Output of a DFT surrogate for possibly hypothetical materials (not calculations):

When calcium substituting for indium (Ca_In) in In4Sn3O12 (P-1) is calculated with ML-r²SCAN, against HSE06's band edges, the deepest defect energy level (above the VBM or below the CBM, whichever is closer) is 1.1 eV.

When Mg2TeS (R3m) is calculated with ML-r²SCAN+rVV10, the Young's modulus is 43 GPa.

We ran ML-HSE06 on Sr3Sc2UO9 (P-3m1) and found that its estimated band gap including spin-orbit coupling is 3.4 eV.

When Ga2InCrO6 (R3) is calculated with ML-r²SCAN+U and HSE06, the elastic stiffness constant C12 is 177 GPa.

When CaCoAuP (P4/nmm) is calculated with ML-r2SCAN, the B is 81 GPa.

When tetragonal tin monoxide (001) on rhombohedral gallium oxide (0001) is calculated with ML-r²SCAN+rVV10, the interface dipole Δ is -1.0 eV.

When Sn3AsTeS (P2_1/m) is calculated with ML-r²SCAN+rVV10, the B is 28 GPa.

We ran ML-r²SCAN+rVV10 with HSE06 band edges on P63/mmc CuS(0001) on P2/c GdTaO4(001) (remark: this method failed a lab check; 4f levels left out) and found that its EF − Ev at the interface is 4.6 eV.